Surrogate-model predictions

Sb (0001)/Ti-terminated Ti₂AlN (0001) interface by ML-r2SCAN+rVV10 (remark: this method has passed no lab check, and failed one on pairs that react) → interface separation energy 2.84 J/m^2
trigonal CaI₂ (0001)/cubic ThO₂ (111) interface by ML-r2SCAN+rVV10 → work of separation per unit area 0.26 J/m^2
cubic Ni (100)/tetragonal CuBS₂ (101) interface by ML-r2SCAN+rVV10 (remark: this method failed a lab check: work of separation) → work of separation per unit area 2.66 J/m^2
cubic BAs (111)A/hexagonal CaIn₂P₂ (0001) interface by ML-r2SCAN+rVV10 → work of separation per unit area 1.4 J/m^2
hexagonal Mg (10-10)/orthorhombic HfSi (110) interface by ML-r2SCAN+rVV10 → work of separation per unit area 1.79 J/m^2
hexagonal WC (10-10)/cubic LaCd (111) interface by ML-r2SCAN+rVV10 → work of separation per unit area 2.87 J/m^2
cubic LaTe (100)/cubic ScF₃ (100) interface by ML-r2SCAN+rVV10 (remark: this method failed a lab check: work of separation) → work of separation per unit area 0.66 J/m^2
cubic LaMg₂ (100)/cubic RbCaF₃ (110) interface by ML-r2SCAN+rVV10 (remark: this method failed a lab check: work of separation) → work of separation per unit area 0.78 J/m^2
Pb (111)/RhSi (110) interface by ML-r2SCAN+rVV10 (remark: this method has passed no lab check, and failed one on pairs that react) → interface separation energy 1.34 J/m^2
orthorhombic HfSi (001)/tetragonal ZnSiAs₂ (110) interface by ML-r2SCAN+rVV10 (remark: this method failed a lab check: work of separation) → work of separation per unit area 1.44 J/m^2
cubic SmRh (111)/cubic YSe (100) interface by ML-r2SCAN+rVV10 → work of separation per unit area 1.87 J/m^2
cubic V₃Sb (110)/tetragonal CuInSe₂ (110) interface by ML-r2SCAN+rVV10 (remark: this method failed a lab check: work of separation) → work of separation per unit area 2.97 J/m^2
cubic LaTe (100)/hexagonal HfB₂ (0001) interface by ML-r2SCAN+rVV10 → work of separation per unit area 2.64 J/m^2
CuPd (110)/LaAlO₃ (11−20) interface by ML-r2SCAN+rVV10 (remark: this method failed a lab check: a work of adhesion's change between two substrates) → interface separation energy 1.41 J/m^2
hexagonal Zr (0001)/rhombohedral PtTe (0001) interface by ML-r2SCAN+rVV10 → work of separation per unit area 2.43 J/m^2
Os (0001)/corundum-structured Al₂O₃ (01−12) interface by ML-r2SCAN+rVV10 (remark: this method failed a lab check: a work of adhesion's change between two substrates) → interface separation energy 1.5 J/m^2
orthorhombic Pt₂Ge₃ (100)/cubic YNiBi (110) interface by ML-r2SCAN+rVV10 (remark: this method failed a lab check: work of separation) → work of separation per unit area 2.29 J/m^2
P42/mnm SnO2(100) on R-3m KLaO2(0001) by ML-r2SCAN+rVV10 → work of separation per unit area 0.58 J/m^2
P-421c Pd4S(110) on P63/mmc Cr2AlC(0001) by ML-r2SCAN+rVV10 → work of separation per unit area 4.8 J/m^2
hexagonal Dy (0001)/tetragonal MnPt (101) interface by ML-r2SCAN+rVV10 → work of separation per unit area 3.31 J/m^2
cubic AgBr (100)/rhombohedral NaInSe₂ (10-14) interface by ML-r2SCAN+rVV10 → work of separation per unit area 0.75 J/m^2
hexagonal Sr (0001)/hexagonal BN (0001) interface by ML-r2SCAN+rVV10 (remark: this method failed a lab check: work of separation) → work of separation per unit area 0.36 J/m^2
hexagonal Hf₅Al₃N (10-10)/hexagonal InGaO₃ (0001) interface by ML-r2SCAN+rVV10 (remark: this method failed a lab check: work of separation) → work of separation per unit area 2.9 J/m^2
orthorhombic Ir₂Si (001)/orthorhombic La₂TiO₅ (001) interface by ML-r2SCAN+rVV10 (remark: this method failed a lab check: work of separation) → work of separation per unit area 2.06 J/m^2